Values estimated by a neural network for known or invented materials (not simulated directly)

crystal & method & remark & electron barrier [eV] \\
\hline
PdAs2 on diamond(001) & ML-r2SCAN with HSE06 band edges & this method failed a lab check & 4.3 \\
CuGa$_{2}$/InAlAs$_{2}$ (110) & ML-r2SCAN with HSE06 band edges & this method failed a lab check & 0.7 \\
MnAs/Si (110), with As segregation & ML-r2SCAN with HSE06 band edges & this method failed a lab check & 0.3 \\
TaRh$_{3}$/O-terminated diamond (100) & ML-r2SCAN with HSE06 band edges & this method failed a lab check & 3.2 \\